Machine-learning estimates, not calculations

formula	symmetry	system	functional	result
m-ZrO₂	-	C dopant on an O site adjacent to interstitial vanadium	ML-predicted HSE06 hybrid DFT	association energy (> 0 is attractive) for C_{O}′′ + vanadiumᵢ• -> (C_{O}–vanadiumᵢ)′ 1.49 eV
bixbyite In₂O₃	Ia-3	S–H complex (S_{O}–Hᵢ)	ML-estimated HSE06 hybrid DFT	association energy (> 0 is attractive) for S_{O}× + Hᵢ• -> (S_{O}–Hᵢ)• 0.15 eV
wurtzite GaN	P6₃mc	Be–K complex (Be_{Ga}–Kᵢ)	ML-predicted HSE06 hybrid DFT	association energy (> 0 is attractive) for Be_{Ga}′ + Kᵢ• -> (Be_{Ga}–Kᵢ)× 0.9 eV
molybdenite (MoS₂)	P6₃/mmc	P–Co complex (P_{S}–Coᵢ)	surrogate HSE06 hybrid DFT	association energy (> 0 is attractive) for neutral defects 1.86 eV
HfO2	Pca21	Al on Hf's site next to Sr on Hf's site	estimated HSE06 hybrid DFT	association energy (> 0 is attractive) for neutral defects 1.45 eV
2H-WS₂	-	N–Fe complex (N_{S}–Feᵢ)	surrogate HSE06 hybrid DFT	association energy (> 0 is attractive) for neutral defects 1.93 eV
alpha-quartz SiO2	P3221	C on O's site next to interstitial Li	estimated HSE06 hybrid DFT	association energy (> 0 is attractive) for n-type limit, EF = Ec 1.07 eV
fluorite CaF₂	-	Be–Mn complex (Beᵢ–Mnᵢ)	ML-predicted HSE06 hybrid DFT	association energy (> 0 is attractive) for EF = Ev + Eg/2 -0.49 eV